Estimated by a model fitted to DFT

Formula & Theory & Work of separation W_sep [J/m^2] \\
\hline
cubic YbHg(110)/α-W(110) interface & ML-predicted r2SCAN+rVV10 & 2.9 \\
tetragonal Mo5Si3(110)/delafossite PtCoO2(0001) interface & ML-predicted r2SCAN+rVV10 & 6.3 \\
cubic TlBr(110)/orthorhombic antiperovskite Ca3AsN(100) interface & ML-predicted r2SCAN+rVV10 & 1 \\
half-Heusler TaRuSb(110)/orthorhombic BiInO3(010) interface & ML-predicted r2SCAN+rVV10 & 2.6 \\